- Co2Cs3F7 (I4/mmm, no. 139): ML-r2SCAN meta-GGA CBM effective mass 21.3 m_e
- NaSeH·H2O (C2/m, no. 12): ML-r2SCAN+rVV10 CBM effective mass 0.39 m_e
- ZrBa3O5 (P4/nmm, no. 129): ML-r2SCAN meta-GGA CBM effective mass 0.69 m_e
- C17H38P4O3 (P1, no. 1): ML-r2SCAN+rVV10 CBM effective mass 3.1 m_e
- BaGa2O4 (Pnma): ML-r2SCAN meta-GGA CBM effective mass 0.33 m_e
- Ba6Sb3IBr2 (C2/m, no. 12): ML-r2SCAN+rVV10 CBM effective mass 0.44 m_e
- LuCd2SbPb2O10 (P1, no. 1): ML-r2SCAN+U CBM effective mass 0.258 m_e
- Tl2SeI4Br2 (P2): ML-r2SCAN+rVV10 CBM effective mass 0.62 m_e
- C8H10CuN4O6S2 (P-1, no. 2): ML-r2SCAN+rVV10 CBM effective mass 22.5 m_e
- WZnPbCaO6 (Pc, no. 7): ML-r2SCAN+rVV10 CBM effective mass 2.45 m_e
- Be4TeS3 (R3m): ML-r2SCAN meta-GGA CBM effective mass 0.44 m_e
- PaY2Tl2S6 (C2/m, no. 12): ML-r2SCAN+rVV10 CBM effective mass 2.20 m_e
- SnSrSe2 (P4/nmm, no. 129): ML-r2SCAN, without spin-orbit coupling, over all directions CBM effective mass 0.151 m_e
- Ba5Al12SnO24 (P3): ML-r2SCAN meta-GGA CBM effective mass 1.02 m_e
- K2CsBAs2 (C2/c, no. 15): ML-r2SCAN+rVV10 CBM effective mass 0.61 m_e
- SnHgBi4Te4S4 (I-4): ML-r2SCAN+rVV10 CBM effective mass 0.260 m_e